Predictions of a model fitted to DFT for real and hypothetical materials

Calculations on CaCu4Bi3 in P4/mmm, No. 123 with ML-r2SCAN yield an AU of 1.55.

With ML-r2SCAN+U, we obtain for CoCr3(TaO4)6 in P1, No. 1 an AU of 0.74.

Calculations on Co3AuTa12 in R-3, No. 148 with ML-r2SCAN yield an AU of 0.32.

With ML-r2SCAN+rVV10, we obtain for Na4Si2Te5 in P-1 an AU of 0.58.

Calculations on Hf2Ti3GaNi11 in P4/mmm, No. 123 with ML-r2SCAN yield an AU of 0.75.

Calculations on LaOSe in P2_1/c, No. 14 with ML-r2SCAN yield an AU of 0.71.

Calculations on KAcFe(CN)6 in P-31c, No. 163 with ML-r2SCAN yield an AU of 2.59.

Calculations on Y2Ni4RuGe3 in P-4m2 with ML-r2SCAN yield an AU of 0.37.